compound, symmetry, case, theory, remark, result
orthorhombic Ca₂ZrO₄, "Pbam, No. 55", Cl(O), ML-r2SCAN with HSE06 band edges, further charges may be stable, (+/0) charge transition level above the VBM 4.9 eV
PtSn on a CdSe(0001̄) substrate, -, -, ML-r²SCAN, -, specific interfacial energy 0.8 J/m²
hexagonal La₃MnCoS₇, "P6₃, No. 173", "(101̄0) surface, from the bulk band edges", ML-r²SCAN, -, ionization energy 4.9 eV
Fe2NiPt, Pmmm, (013) surface, ML-r²SCAN, -, workfunction 4.8 eV
orthorhombic LaMg₅Ag₂, "Immm, No. 71", -, ML-r²SCAN, -, electrical resistivity at 300 K 16 μΩ·cm
amorphous SiO₂/HfO₂ interface modified by an oxide layer of 50 at.% Lu and 50 at.% Ce on a cation basis, -, -, ML-r²SCAN, a learned potential made the glass; this method failed a lab check; the HfO2 is largely crystalline, ΔV_th -0.37 V
monolayer MoTe₂/Ta₂Se, -, -, ML-r2SCAN+rVV10 with HSE06 band edges, this method failed a lab check, electron injection barrier 0.3 eV
In₀.₆₂₅Al₀.₁₂₅Ga₀.₂₅As₀.₁₂₅P₀.₈₇₅/In₀.₂₅Al₀.₇₅As interface on a (001) GaAs substrate, -, -, ML-HSE06 + spin-orbit coupling, this method failed a lab check, conduction band offset (In₀.₂₅Al₀.₇₅As relative to In₀.₆₂₅Al₀.₁₂₅Ga₀.₂₅As₀.₁₂₅P₀.₈₇₅) 0.1 eV
monoclinic Bi₂TeO₅, "P2₁/m, No. 11", (102̄) surface, ML-r2SCAN+rVV10, -, surface energy γ 0.4 J/m²
orthorhombic LiMgOF, "Pnma, No. 62", (101) surface, ML-r2SCAN+rVV10, -, surface energy γ 1.0 J/m²
Fe2Rh3Ir3, Pmmm, -, ML-r²SCAN, -, plasma energy 4.4 eV
rhombohedral Rb₃CaY₃Te₇, "R3m, No. 160", -, ML-r2SCAN+rVV10, -, valence-band hole effective mass 0.6 m0
rhombohedral Ti₃TaC₄, "R3̄m, No. 166", -, ML-r²SCAN, -, bulk modulus B_0 282 GPa
amorphous La53Al18Sc17Y12 oxynitride with 32% N, -, -, ML-r2SCAN with HSE06's shift, a learned potential made the glass; this method failed a lab check, estimated Tauc optical gap 3.3 eV
tetragonal Mo₄AuGeP, "P4/mmm, No. 123", -, ML-r²SCAN, -, estimated E_gap 0.0 eV
amorphous 57.1HfO₂-24.3Y₂O₃-18.6Al₂O₃ (mol%), -, -, ML-r2SCAN with HSE06's shift, a learned potential made the glass; this method failed a lab check, estimated Tauc optical gap 5.6 eV
orthorhombic Cs₂Zn₆O₇, "Pnnm, No. 58", -, ML-r²SCAN, -, estimated E_gap 1.7 eV
RaSbO3, R-3, -, ML-HSE, -, high-frequency relative permittivity 5.3
HfB2O5, P21/c, -, ML-HSE, -, high-frequency relative permittivity 3.6
cubic Ag₃B₇O₁₃Cl, "F4̄3c, No. 219", "Va(O), under the most favorable growth conditions for the defect", ML-r2SCAN with HSE06 band edges, further charges may be stable, E_form (E_F at midgap) 1.8 eV
trigonal NaTlCeCl₆, "P3̄1c, No. 163", -, ML-r2SCAN+rVV10, -, ΔE_f -2.0 eV per atom
rhombohedral Pt₈PTe₇, "R3m, No. 160", (0001) surface, "ML-BEEF-vdW, on RPBE's structures", -, BEEF-vdW hydrogen adsorption energy E_ads -0.1 eV
monolayer MoS₂ covered by Ga₀.₅Zr₀.₅O₁.₀₇N₀.₄₆, -, -, ML-r2SCAN with hybrid band edges, a learned potential made the glass; this method failed a lab check, conduction band discontinuity (barrier for electrons) 1.4 eV
monoclinic Sr₃CaPd, "C2/m, No. 12", -, ML-r²SCAN, -, bulk modulus B_0 17 GPa
crystalline Ta₃Pd/HfO₂ interface, -, -, ML-r²SCAN, a learned potential made the glass; this method failed a lab check, "Φ_m,eff 3.8 eV"
hexagonal Pa₂Ga₂C, "P6₃/mmc, No. 194", (213̄0) surface, ML-r²SCAN, -, surface energy γ 1.4 J/m²
amorphous 29.9Ga₂O₃-37.7MgO-32.5SnO₂ (mol%), -, -, ML-r2SCAN+rVV10, a learned potential made the glass, material density 5.2 g cm⁻³
orthorhombic RbGeSF, "Pna2₁, No. 33", -, ML-HSE, -, estimated E_gap 3.1 eV
Lu4MnFe7Co16, I4mm, -, ML-r²SCAN, -, estimated E_gap 0.0 eV
film of V(110) on RuB₂(110), -, -, ML-r2SCAN+rVV10, this method failed a lab check, ideal work of separation (W_sep) 5.4 J/m²
orthorhombic RbMgGaF₆, "Imma, No. 74", -, ML-r²SCAN, -, valence-band hole effective mass 9 m0
triclinic BiPSeS₂, "P1, No. 1", -, ML-r2SCAN+rVV10, -, ΔE_f -0.3 eV per atom